ML estimates for real and hypothetical materials

Calculations on the Zn0.4375Cd0.5625Se/CdS0.375Te0.625 interface (substrate: Zn0.4375Cd0.5625Se(001)) with ML-HSE06 + spin-orbit coupling (remark: this method failed a lab check) yield a conduction band offset E_c(second layer) − E_c(first layer) of 0.09 eV.
Calculations on the In0.5Al0.5As/In0.625Al0.375As0.8125Sb0.1875 interface (substrate: InP(001)) with ML-HSE06 + spin-orbit coupling (remark: this method failed a lab check) yield a conduction band offset E_c(second layer) − E_c(first layer) of -0.15 eV.
Calculations on the In0.5Al0.5As/In0.375Ga0.625As0.9375P0.0625 interface (substrate: InP(110)) with ML-HSE06 + spin-orbit coupling (remark: this method failed a lab check) yield a conduction band offset E_c(second layer) − E_c(first layer) of -0.53 eV.
Calculations on In0.6875Ga0.3125P/In0.75Al0.25P on InP(001) with ML-HSE06 + spin-orbit coupling (remark: this method failed a lab check) yield a conduction band offset E_c(second layer) − E_c(first layer) of 0.27 eV.
With ML-HSE06 + spin-orbit coupling, we obtain for the In0.4375Ga0.5625As/In0.125Al0.875Sb interface (substrate: GaSb(001)) (remark: this method failed a lab check) a conduction band offset E_c(second layer) − E_c(first layer) of 1.31 eV.
Calculations on the ZnS0.25Se0.6875Te0.0625/Al0.4375Ga0.5625As0.4375P0.5625 interface (substrate: GaAs(001)) with ML-HSE06 + spin-orbit coupling (remark: this method failed a lab check) yield a conduction band offset E_c(second layer) − E_c(first layer) of 0.11 eV.
With ML-HSE06 + spin-orbit coupling, we obtain for the In0.6875Ga0.3125As/Al0.3125Ga0.6875As interface (substrate: In0.3125Al0.25Ga0.4375As(110)) (remark: this method failed a lab check) a conduction band offset E_c(second layer) − E_c(first layer) of 0.46 eV.
With ML-HSE06 + spin-orbit coupling, we obtain for the In0.0625Ga0.9375As0.1875P0.8125/Zn0.8125Mg0.1875S0.375Se0.625 interface (substrate: GaP(001)) (remark: this method failed a lab check) a conduction band offset E_c(second layer) − E_c(first layer) of -0.11 eV.
Calculations on AlP/In0.625Ga0.375As on InP(001) with ML-HSE06 + spin-orbit coupling (remark: this method failed a lab check) yield a conduction band offset E_c(second layer) − E_c(first layer) of -0.32 eV.
With ML-HSE06 + spin-orbit coupling, we obtain for the Al0.1875Ga0.8125N/In0.0625Al0.1875Ga0.75N interface (substrate: GaN(10−10)) (remark: this method failed a lab check) a conduction band offset E_c(second layer) − E_c(first layer) of -0.16 eV.
With ML-HSE06 + spin-orbit coupling, we obtain for the Al0.4375Ga0.5625Sb/In0.5625Al0.4375As0.5Sb0.5 interface (substrate: InAs(001)) (remark: this method failed a lab check) a conduction band offset E_c(second layer) − E_c(first layer) of -0.48 eV.
Calculations on MgS0.8125Te0.1875/GaAs0.8125P0.1875 on InP(001) with ML-HSE06 + spin-orbit coupling (remark: this method failed a lab check) yield a conduction band offset E_c(second layer) − E_c(first layer) of -0.78 eV.
Calculations on the In0.75Ga0.25As/AlAs0.375Sb0.625 interface (substrate: GaAs(001)) with ML-HSE06 + spin-orbit coupling (remark: this method failed a lab check) yield a conduction band offset E_c(second layer) − E_c(first layer) of 0.57 eV.
Calculations on In0.75Al0.1875Ga0.0625As0.75Sb0.25/InAs0.25P0.375Sb0.375 on GaSb(001) with ML-HSE06 + spin-orbit coupling (remark: this method failed a lab check) yield a conduction band offset E_c(second layer) − E_c(first layer) of 0.00 eV.
With ML-HSE06 + spin-orbit coupling, we obtain for Al0.9375Ga0.0625As0.875P0.125/In0.625Al0.375As0.125P0.875 on GaAs(110) (remark: this method failed a lab check) a conduction band offset E_c(second layer) − E_c(first layer) of 0.07 eV.
With ML-HSE06 + spin-orbit coupling, we obtain for the Zn0.25Cd0.75Se/In0.875Al0.125As0.375P0.625 interface (substrate: InP(001)) (remark: this method failed a lab check) a conduction band offset E_c(second layer) − E_c(first layer) of 0.21 eV.
Calculations on the Al0.8125Ga0.1875P/GaAs0.1875P0.8125 interface (substrate: GaAs(001)) with ML-HSE06 + spin-orbit coupling (remark: this method failed a lab check) yield a conduction band offset E_c(second layer) − E_c(first layer) of 0.34 eV.
Calculations on the In0.25Ga0.75As0.25Sb0.75/GaAs0.4375Sb0.5625 interface (substrate: GaAs(001)) with ML-HSE06 + spin-orbit coupling (remark: this method failed a lab check) yield a conduction band offset E_c(second layer) − E_c(first layer) of 0.18 eV.
With ML-HSE06 + spin-orbit coupling, we obtain for In0.375Ga0.625As/In0.5Ga0.5Sb0.875P0.125 on GaAs(110) (remark: this method failed a lab check) a conduction band offset E_c(second layer) − E_c(first layer) of 0.04 eV.
Calculations on GaAs0.0625Sb0.9375/In0.875Al0.0625Ga0.0625P on GaAs(001) with ML-HSE06 + spin-orbit coupling (remark: this method failed a lab check) yield a conduction band offset E_c(second layer) − E_c(first layer) of -0.20 eV.
With ML-HSE06 + spin-orbit coupling, we obtain for the Zn0.3125Cd0.25Mg0.4375S/Hg0.3125Cd0.6875Se interface (substrate: GaAs(001)) (remark: this method failed a lab check) a conduction band offset E_c(second layer) − E_c(first layer) of -1.31 eV.
Calculations on the InP0.5Sb0.5/InAs0.6875P0.3125 interface (substrate: Cd0.0625Mg0.9375Se(110)) with ML-HSE06 + spin-orbit coupling (remark: this method failed a lab check) yield a conduction band offset E_c(second layer) − E_c(first layer) of -0.39 eV.
With ML-HSE06 + spin-orbit coupling, we obtain for the Al0.5Ga0.5As/Al0.75Ga0.25As0.75P0.25 interface (substrate: In0.082Ga0.918As(001)) (remark: this method failed a lab check) a conduction band offset E_c(second layer) − E_c(first layer) of -0.27 eV.
With ML-HSE06 + spin-orbit coupling, we obtain for GaAs0.5Sb0.5/Al0.6875Ga0.3125As on InP(001) (remark: this method failed a lab check) a conduction band offset E_c(second layer) − E_c(first layer) of 0.22 eV.